These calculated values have been blurred a little, so none is exact

Task: estimate the approximate HSE06 result for the Al_Ga-Mn_Ga complex in wurtzite GaN.
Answer: binding energy (positive if they attract) (Al_Ga(0) + Mn_Ga(+1) → Al_Ga–Mn_Ga(+1)) -0.02 eV

Task: estimate the approximate HSE06 result for a nearest-neighbor pair of Y replacing a Zr atom and Ca in place of one Zr atom in monoclinic ZrO2 (remark: the host may rearrange around Ca_Zr–Y_Zr(-1); the host may rearrange around Ca_Zr(0)).
Answer: association energy for Ca_Zr(0) + Y_Zr(-1) → Ca_Zr–Y_Zr(-1) 0.92 eV

Q: What does approximate HSE06 give for C on Si's site next to P on Si's site in β-Si3N4 (remark: C_Si–P_Si(-5) can rearrange into a lower defect; C_Si–P_Si(-5) has rearranged away from the named sites; the host may rearrange around C_Si–P_Si(-5); C_Si–P_Si(-5) may not be converged; some electrons of C_Si–P_Si(-5) may be the host's own)?
A: The location of ε(-3/-5) above the valence band edge is 4.97 eV.

Q: What does approximate HSE06 give for the O vacancy and C occupying one O site side by side in corundum (Al2O3) (remark: the host may rearrange around C_O–v_O(-2))?
A: The transition level below conduction band (-1/-2) is 2.08 eV.

Task: estimate the approximate HSE06 result for the nearest-neighbour pair of the Mg_Hf substitutional defect and an interstitial H atom in monoclinic HfO2 (remark: the host may rearrange around Mg_Hf–H_i(+1); the host may rearrange around Mg_Hf(+2)).
Answer: binding energy evaluated at the host's own trapped hole's level -0.02 eV

Q: What does approximate HSE06 give for a vacant Zn site and substitutional Li on the Zn site on neighbouring sites in wurtzite ZnO (remark: Li_Zn probably holds its hole too weakly here)?
A: The binding energy (positive if they attract) (Li_Zn(-1) + v_Zn(0) → Li_Zn–v_Zn(-1)) is 0.42 eV.

Task: estimate the approximate HSE06 result for the first-neighbour pair formed by N occupying one O site and one Al atom in place of a host Ge atom in rutile GeO2 in P42/mnm.
Answer: binding energy, neutral complex from neutral partners 0.45 eV

Q: What does approximate HSE06 give for the As_Si substitutional defect paired with one N atom in an interstitial position at nearest-neighbour distance in 4H-SiC (remark: N_i can rearrange into a lower defect)?
A: The binding energy (positive if they attract) (As_Si(+1) + N_i(+1) → As_Si–N_i(+2)) is -0.57 eV.

Task: estimate the approximate HSE06 result for the Zn-on-Ga substitution and Cl occupying one O site side by side in β-Ga2O3.
Answer: E(+1/0) − E_VBM 0.09 eV

Q: What does approximate HSE06 give for the 1NN complex of Li substituting for Al with a single Sc atom replacing Al in wurtzite AlN?
A: The binding energy (positive if they attract) (between neutral defects) is 0 eV.

Task: estimate the approximate HSE06 result for a nearest-neighbor pair of interstitial Li and Hf on the Si site in alpha-quartz SiO2 in P3221.
Answer: defect-pair binding energy for Hf_Si(0) + Li_i(+1) → Hf_Si–Li_i(+1) -0.05 eV

Q: What does approximate DFT (r2SCAN) give for vacancy-mediated vanadium diffusion on the nickel sublattice in fcc nickel in Fm-3m, cubic?
A: The barrier to long-range migration in three dimensions is 1.68 eV.

Task: estimate the approximate HSE06 result for the 1NN complex of a single Zn vacancy with W substituting for In in crystalline InGaZnO4, with Ga and Zn ordered in rows.
Answer: binding energy for E_F pinned at the conduction band's bottom 1.33 eV

Task: estimate the approximate HSE06 result for interstitial Ti diffusion in BeO in P63mc (wurtzite, charge +2, unpaired electrons: 2).
Answer: migration barrier (within the (0 0 1) plane) 1.04 eV

Task: estimate the approximate HSE06 result for In at a site normally held by Ge next to the N-on-Ge substitution in diamond-cubic Ge in Fd-3m.
Answer: transition level above valence band (0/-1) 1.19 eV

Q: What does approximate HSE06 give for Nb on Ti's site next to Y on Ti's site in anatase TiO2 in I41/amd?
A: The binding energy of the +1 complex is 0.18 eV.